Estimates, from a fitted model

compound | ML-estimated volume per atom [Å³ per atom]
As$_2$PH$_7$O$_3$ (P2$_1$/c): 11.9
Sr2MnYO5: 14.2
SnNaF$_6$: 15.7
FeTiYCaO$_6$: 11.4
CoBiPO: 16.7
H$_2$C$_{10}$Br$_4$NO$_2$F$_3$: 15.0
La$_3$BCCl$_{2.1}$I$_{0.9}$: 24
InErO$_3$: 13.8
BSCl3O2: 21
Ba3FeBr3O3: 24
CoCa$_3$CNCl$_2$: 19.2
GdAgC2: 15.7
Mo$_3$Pr$_2$H$_8$O$_{16}$ (P2$_1$/c): 11.9
GeMgO$_6$Pr$_2$: 11.7
Pb$_3$SbS$_4$Br: 26
RbHCP$_5$: 22
GdAgTe$_4$InCu: 29
BaZn2Bi2 (P-3m1): 30
RbBH$_8$I$_4$OF$_4$: 19.1
Y$_2$Te$_2$Mo$_2$O$_{13}$: 13.9
Sm$_2$SeO$_6$: 13.3
SiH$_8$P$_4$Br$_2$O$_2$: 15.4
In1 Pr2 Sn2: 28
Yb$_{0.8}$Lu$_{0.2}$Cu: 22
SrNaSiHO$_4$: 12.1
H$_4$FeC$_6$N$_2$Cl$_2$: 13.6
TeCCl$_3$: 27
LiBH$_8$C$_4$OBr$_4$: 14.8
AlSr$_3$F$_9$: 14.4
PtInSr$_2$O$_6$: 13.0
P2F10Se4N2Zn: 17.8
Fe$_6$LuSi$_6$: 12.5